CeSbBO5 (space group P31)
functional: ML-r²SCAN+U
vibrational Helmholtz energy A_vib at 1000 K: -194 meV per atom

Sc3BO6 (space group #148)
functional: ML-r²SCAN
vibrational Helmholtz energy A_vib at 1000 K: -138 meV per atom

Rb3Ti2Cl9 (space group #194)
functional: ML-r²SCAN+U+rVV10
vibrational Helmholtz energy A_vib at 1000 K: -458 meV per atom

KCu3O4 (space group #65)
functional: ML-r²SCAN
vibrational Helmholtz energy A_vib at 1000 K: -258 meV per atom

Ba3CuNi2C14 (space group Amm2)
functional: ML-r²SCAN
vibrational Helmholtz energy A_vib at 1000 K: -148 meV per atom

CsHg(CN)2I (space group #63)
functional: ML-r²SCAN+rVV10
vibrational Helmholtz energy A_vib at 1000 K: -402 meV per atom

Tb7YO12 (space group I212121)
functional: ML-r²SCAN
vibrational Helmholtz energy A_vib at 1000 K: -255 meV per atom

ordered FePd2Se0.5S1.5 (space group #8)
functional: ML-r²SCAN
vibrational Helmholtz energy A_vib at 1000 K: -390 meV per atom

CdAl4Sb4S (space group #160)
functional: ML-r²SCAN
vibrational Helmholtz energy A_vib at 1000 K: -390 meV per atom

Ra3Zr2Al6W4Se9O18 (space group C2/m)
functional: ML-r²SCAN+U
vibrational Helmholtz energy A_vib at 1000 K: -278 meV per atom

B2O (space group #12)
functional: ML-r²SCAN+rVV10
vibrational Helmholtz energy A_vib at 1000 K: -6 meV per atom

AgGa2GeS2 (space group R-3m)
functional: ML-r²SCAN
vibrational Helmholtz energy A_vib at 1000 K: -402 meV per atom

Zr3PtC (space group #221)
functional: ML-r²SCAN
vibrational Helmholtz energy A_vib at 1000 K: -365 meV per atom

Sr8Cd2Sb4P3 (space group #9)
functional: ML-r²SCAN+rVV10
vibrational Helmholtz energy A_vib at 1000 K: -483 meV per atom

ordered MgTe0.75S0.25 (space group #160)
functional: ML-r²SCAN+rVV10
vibrational Helmholtz energy A_vib at 1000 K: -407 meV per atom

ScPO3 (space group R3m)
functional: ML-r²SCAN
vibrational Helmholtz energy A_vib at 1000 K: -179 meV per atom

BaCo2V2O8 (space group #142)
functional: ML-r²SCAN+U
vibrational Helmholtz energy A_vib at 1000 K: -224 meV per atom

Gd2BeSi4O12 (space group #227)
functional: ML-r²SCAN
vibrational Helmholtz energy A_vib at 1000 K: -124 meV per atom

BaTi2O4 (space group Pnma)
functional: ML-r²SCAN+U
vibrational Helmholtz energy A_vib at 1000 K: -234 meV per atom

Ba2SrFeN3 (space group P-1)
functional: ML-r²SCAN
vibrational Helmholtz energy A_vib at 1000 K: -345 meV per atom

Ba4CuRh3O12 (space group #229)
functional: ML-r²SCAN
vibrational Helmholtz energy A_vib at 1000 K: -289 meV per atom

Lu3S4 (space group #12)
functional: ML-r²SCAN
vibrational Helmholtz energy A_vib at 1000 K: -377 meV per atom

Cu2Ga2TeAs3 (space group #5)
functional: ML-r²SCAN
vibrational Helmholtz energy A_vib at 1000 K: -423 meV per atom

Sb2As3P3S4 (space group #47)
functional: ML-r²SCAN+rVV10
vibrational Helmholtz energy A_vib at 1000 K: -377 meV per atom